ML-r2SCAN gives the Al2O3–Mg interface, interfacial oxygen 4.5 nm⁻² (remark: a learned potential made the glass) an unrelaxed W_sep of 2.73 J m-2.

ML-r2SCAN predicts that crystalline Pt3Al on amorphous ZrO2 with 4.5 O/nm² between them (remark: a learned potential made the glass) has an unrelaxed W_sep of 3.18 J m-2.

ML-r2SCAN predicts that the HfSiO4–Sc3Ga interface (remark: a learned potential made the glass) has an unrelaxed W_sep of 3.15 J m-2.

ML-r2SCAN predicts that the HfO2–Os3Hf interface (remark: a learned potential made the glass) has an unrelaxed W_sep of 3.37 J m-2.